Approximate values: calculated results with some random noise added.

In the case of a Σ13(320) grain boundary in Mo, second form, with C in hole 1 and C in hole 2 and H in hole 3, the energy of segregation per defect from approximate LDA (Quantum ESPRESSO, on a learned potential's structure) is about -2.23 eV.
We report the approximate r2SCAN energy of segregation to the interface from within In0.5Al0.5As for Sb replacing As or P at the interface of In0.5Al0.5As grown on InP(001) (1.43×10¹⁴ per cm²) as about -0.09 eV.
At the approximate HSE06 level, the energy to move the dopant from the silicon interior to the Si0.5Ge0.5 interior for interstitial H at the Si0.5Ge0.5/Si(001) interface (1.69×10¹⁴ per cm²) (remark: the alloy is an ordered stand-in) is 0.1 eV.
With the approximate r²SCAN with HSE06 band edges functional, the Schottky barrier Φp for TiC in contact with GaN (000-1) (remark: this method failed its lab check) works out to 3.13 eV.
The migration energy along [0 0 1] that approximate HSE06 assigns to diffusion of interstitial Ru in zircon-type hafnium silicate (singly positive, unpaired electrons: 1) (remark: If the spin changes on the way, to 3 unpaired electrons, the barrier in r2SCAN could be as low as 1.05 eV; If the spin changes on the way, to 3 unpaired electrons, the barrier in HSE06 could be as low as 1.08 eV) is 1.44 eV.
The approximate HSE06 result for the E_bind for neutral defects (energy released on pairing) of the complex formed by Ti incorporated on the Hf sublattice and La incorporated on the Zr sublattice in ordered Hf0.5Zr0.5O2 (#7, an ordered alloy) is 0.53 eV.
Method: approximate r2SCAN; property: energy of segregation to the interface from within Si0.75Ge0.25; structure: interstitial Li at the Si/Si0.75Ge0.25(001) interface (1.66×10¹⁴ per cm²) (remark: the alloy is an ordered stand-in); value: about 0.01 eV.
